Values estimated by a neural network for possibly hypothetical materials (not calculations):

We ran an ML model of a dielectric-dependent hybrid with spin–orbit coupling on the junction between β-Ga1.5Al0.5O3 and β-Al0.75In0.5Ga0.75O3 grown on β-Al0.25Ga1.75O3(−201) (remark: this method failed a lab check) and found that its conduction band offset (β-Al0.75In0.5Ga0.75O3 relative to β-Al0.5Ga1.5O3) is -0.19 eV.

When the junction between Ca0.5Sr0.5SnO3 and PbSn0.25Zr0.75O3 grown on SrTiO3(001) is calculated with an ML model of a dielectric-dependent hybrid with spin–orbit coupling (remark: this method failed a lab check), the conduction band offset (PbZr0.75Sn0.25O3 relative to Sr0.5Ca0.5SnO3) is -0.34 eV.

We ran an ML model of a dielectric-dependent hybrid with spin–orbit coupling on β-Al1.25Ga0.75O3/β-Ga2O3 on β-Y2O3(010) (remark: this method failed a lab check) and found that its conduction band offset (β-Ga2O3 relative to β-Al1.25Ga0.75O3) is -1.23 eV.

We ran an ML model of a dielectric-dependent hybrid with spin–orbit coupling on the junction between SrTi0.5Sn0.5O3 and Bi0.5Y0.5ScO3 grown on LaGa0.25Sc0.75O3(001) (remark: this method failed a lab check) and found that its conduction band offset (Y0.5Bi0.5ScO3 relative to SrSn0.5Ti0.5O3) is 0.21 eV.